Task: estimate the ML-r²SCAN result for amorphous HfSiO4 covered by Tl3La (remark: a learned potential made the glass; this method failed a lab check).
Answer: eWF 3.75 eV

Q: What does ML-r2SCAN+rVV10 give for AsLi2RbS4 (I-42m, no. 121)?
A: The G is 14.1 GPa.

Task: estimate the ML-r²SCAN result for the Pd2Sc (10-11) surface (P6_222, no. 180).
Answer: work function φ 3.90 eV

Task: estimate the ML-r2SCAN with HSE06 band edges result for a Hf2Si contact to BP(001) (remark: this method failed a lab check).
Answer: n-type barrier height 0.94 eV

Q: What does ML-r2SCAN+rVV10 give for KAuNpSe3 (Cmcm)?
A: The electron band mass is 4.4 m_0.

Q: What does ML-r2SCAN+rVV10 with HSE06 band edges give for AlInN2(110) [Pmc2_1] [wurtzite (10-10)] on AlGaAs2(100) [P-4m2] [zincblende (110)]?
A: The valence band lineup (film measured from the substrate) is -1.48 eV.

Task: estimate the ML-r2SCAN+rVV10 result for RuAl(110) on HfGeO4(001) (scheelite structure) (remark: this method failed a lab check).
Answer: work of separation (WoS) 1.48 J m⁻²

Q: What does ML-r²SCAN give for AuCs5F9Sn (Ibam, no. 72)?
A: The static εr is 8.0.